A fitted model's guesses for real and hypothetical materials (not calculations).

We ran ML-r2SCAN on a (010)-oriented surface of triclinic C₁₃H₁₅N₃O₂ (space group P1̄) (from the bulk band edges) and found that its valence band maximum below the vacuum level is 5.2 eV.
We ran ML-HSE06, on the structure from r2SCAN+U on FeSbO4 (space group Cmmm) and found that its high-frequency dielectric constant is 4.6.
When the YSi (010)–Au (111) interface is calculated with ML-r2SCAN+rVV10 (remark: this method failed a lab check), the interfacial work of separation is 2.5 J/m².
We ran ML-r2SCAN on a dilute Mo solute in hexagonal Zr (space group P6/mmm) and found that its heat of solution ΔH_sol from the pure element is 1.1 eV.
When Ba2SrTl2Ni2O12 (space group P21/m) is calculated with ML-r2SCAN+U (remark: without LO-TO splitting), the highest optical phonon frequency at Γ is 789 cm^-1.
We ran ML-r2SCAN+rVV10 on Im-3m Ta(100) on C2/c ZnSiO3(100) (remark: this method failed a lab check) and found that its interfacial work of separation is 2.5 J/m².
We ran ML-RPBE on the (20-21) surface of Pd2La (space group P-62m) and found that its specific surface energy is 0.8 J/m².
When Sc2RuTl (space group P4/mmm) is calculated with ML-r2SCAN, the modulus of rigidity (G) is 49 GPa.
When cubic Rb₃AuO (110) covered by orthorhombic BaZnF₄ (010) is calculated with ML-r2SCAN+rVV10 (remark: this method failed a lab check), the interfacial work of separation is 0.5 J/m².
We ran ML-r2SCAN+rVV10 with HSE06 band edges on cubic SiC₂N₄ (111) covered by 3C-Ag (100) (remark: this method failed a lab check) and found that its φ_Bn is 3.1 eV.
When a dilute Mo solute in hexagonal Hf (space group P6₃/mmc) is calculated with ML-r2SCAN, the heat of solution ΔH_sol from the pure element is 1.2 eV.
When a neutral O-site vacancy in orthorhombic Fe₇O₂₄SbSr₈ (space group Cmc2₁) (μ_O at the O-rich limit) is calculated with ML-r2SCAN+U, the energy of formation is 0.6 eV.
We ran ML-r2SCAN on Sc5Ti2ZnPt6 (space group Pm) and found that its estimated bandgap is 0.0 eV.
We ran ML-r2SCAN on Sr3Zr6O9N4 (space group P-1) and found that its modulus of rigidity (G) is 64 GPa.
When rhombohedral As₅Ga₆Se₁₀ (space group R32) is calculated with ML-r2SCAN+rVV10 (remark: without LO-TO splitting), the highest optical phonon frequency at Γ is 314 cm^-1.
We ran ML-r2SCAN+U on orthorhombic FeMnO₄Sc (space group Imma) (calculated at 300 K) and found that its isotopically pure lattice thermal conductivity is 12 W/m·K.